Neural-network predictions for known or invented materials.

orthorhombic NbFe3 [Pmmn], (010) surface plane | ML-r2SCAN | electron work function 4.3 eV
orthorhombic HfSi (hafnium monosilicide) [Cmcm], vacancy-mediated silicon self-diffusion, path: the easiest | ML-r2SCAN on a learned potential's paths | diffusion barrier 0.7 eV
Ge2B2P4O13 [Pba2], (110) surface | ML-r2SCAN | ionization potential (IP) 6.8 eV
triclinic BiIn28Ga3O48 [P-1], (1-11) surface plane | ML-r2SCAN | surface energy γ 1.0 J/m^2
orthorhombic Mn4ZnCuS6 [Pmm2], temperature: 300 | ML-r2SCAN+rVV10 | direction-averaged phonon thermal conductivity of the isotopically pure crystal at 300 K from the Boltzmann transport equation with r2SCAN 7 W/m-K
Sc2AlN3 [P3m1] | ML-PBEsol | enthalpy of formation -1.8 eV/atom
triclinic NaSr4GdYBi(FeO3)6 [P1] | ML-r2SCAN | bulk elastic modulus 139 GPa
Hf2TiSiC2 [Pmmm] | ML-r2SCAN | plasma frequency ωp 4.1 eV
triclinic Ge10H11MnO3 [P-1] | ML-r2SCAN+rVV10 | estimated Eg 0.9 eV
monoclinic WSeBr6·4H2O [P21/c], neutral missing hydrogen atom (V_H), hydrogen chemical potential at its upper limit | ML-r2SCAN+rVV10 | energy of formation 1.9 eV
hexagonal Sc2Ge [P-62m] | ML-r2SCAN, from the Fermi surface | ⟨ωp⟩ 1.9 eV
amorphous 69.3SiO2·11.7Al2O3·19MgO | ML-r2SCAN (remark: a learned potential made the glass) | static dielectric constant 5.5